Estimates from a network trained on simulations for known or invented materials:

tetragonal SbBr<sub>4</sub>F [I-4, No. 82] was studied in ML-r²SCAN+rVV10, where its m<sub>h</sub>* (∥ c) equals 7 m_e.
Within ML-DFT-r2SCAN, AgPbIrF6 [P-31c] is found to have a m<sub>h</sub>* (∥ c) of 7 m_e.
Within ML-DFT-r2SCAN, triclinic C<sub>9</sub>H<sub>14</sub>N<sub>2</sub>O<sub>2</sub> [P-1, No. 2] is found to have a m<sub>h</sub>* (∥ c) of 6 m_e.
rhombohedral Cs<sub>15</sub>K<sub>18</sub>AlB<sub>3</sub>Sb<sub>12</sub>As<sub>3</sub> [R3m, No. 160] was studied in ML-r²SCAN+rVV10, where its m<sub>h</sub>* (∥ c) equals 5 m_e.
orthorhombic Cs<sub>2</sub>BaSe<sub>2</sub> [Immm, No. 71] was studied in ML-r²SCAN+rVV10, where its m<sub>h</sub>* (∥ c) equals 1.7 m_e.
orthorhombic CaSiN<sub>2</sub> [Pna2<sub>1</sub>, No. 33] was studied in ML-DFT-r2SCAN, where its m<sub>h</sub>* (∥ c) equals 1.5 m_e.
LiAgMnF4 [P212121] was studied in ML-r²SCAN+U, where its m<sub>h</sub>* (∥ c) equals 11 m_e.
orthorhombic AuPtSbSe<sub>3</sub> [P2<sub>1</sub>2<sub>1</sub>2<sub>1</sub>, No. 19] was studied in ML-DFT-r2SCAN, where its m<sub>h</sub>* (∥ c) equals 0.7 m_e.
Within ML-r²SCAN+rVV10, Au1 Cr1 O3 S2 [P3_121, No. 152] is found to have a m<sub>h</sub>* (∥ c) of 2.9 m_e.
Within ML-DFT-r2SCAN, CdV2O6 [P-31m] is found to have a m<sub>h</sub>* (∥ c) of 0.9 m_e.
rhombohedral Ag<sub>6</sub>CaF<sub>8</sub> [R-3, No. 148] was studied in ML-r²SCAN+U, where its m<sub>h</sub>* (∥ c) equals 18 m_e.
Within ML-r²SCAN+rVV10, RaGeMnS3 [Cmcm] is found to have a m<sub>h</sub>* (∥ c) of 1.1 m_e.